Estimates, from a fitted model

ML-estimated room-temperature thermal conductivity [W/mK]:
KCd3Ga7Se14 = 1.42
NiSn2S4 = 1.61
Cr2VP12 (space group C2/c, #15) = 7.6
GdNa1.29O0.71 = 5.1
AgHBr2 = 0.51
Ag2BeGeSe3.8S0.2 = 0.499
TaMn2P12 = 8.0
KYbZnSb2 = 1.33
Cd0.91Be0.09Te = 2.02
MgNiBi = 44.8
Nb0.96Ti0.04N = 41.9
CoSbMo = 7.1
MnIrO3 = 6.8
RbLu(WO4)2 = 2.71
Nd2S2O = 2.18
FePd2 = 70
Yb0.04Sc0.96BO3 = 17.9
BaGeAl2Te6 (space group R3) = 0.58
V4SiTe4 = 1.78
MnAsSe3 = 3.41
KGaS2 = 2.77
SmBiSCl2 = 0.90
Cr6O = 8.3
LiY0.27Lu0.73F4 = 3.83